ML estimates for real and hypothetical materials (not simulated directly).

* Mg2GeSiAs4 (I-4): ML-DD-r2SCANH with spin-orbit coupling predicted band-gap energy 1.90 eV
* K17Pa3Ge2O20 (C2/m): ML-HSE06 hybrid DFT predicted band-gap energy 4.18 eV
* Mg2CdO3 (P-3m1): ML-HSE06 hybrid DFT predicted band-gap energy 3.71 eV
* Ca4AsSe2Cl (I4/mmm): ML-HSE06 hybrid DFT predicted band-gap energy 2.05 eV
* Mg2AlFe3O9 (P1): ML-HSE06 hybrid DFT predicted band-gap energy 1.45 eV
* Sr2AgInAsSbH2 (R3m): ML-HSE06 hybrid DFT predicted band-gap energy 0.86 eV
* CaPo(BO3)2 (R-3): ML-HSE06 hybrid DFT predicted band-gap energy 4.86 eV
* InSn3PO8 (P3): ML-HSE06 hybrid DFT predicted band-gap energy 2.74 eV
* layered perovskite Li2La2Ti3O10: ML-HSE06 hybrid DFT predicted band-gap energy 3.59 eV
* CaNiCoF6 (P4_2nm): ML-HSE06 hybrid DFT predicted band-gap energy 5.14 eV
* Ca5Y2Sc3Pb5 (Cc): ML-QSGW predicted band-gap energy 0.45 eV
* Li7GaCr6O14 (R-3): ML-HSE06 hybrid DFT predicted band-gap energy 5.04 eV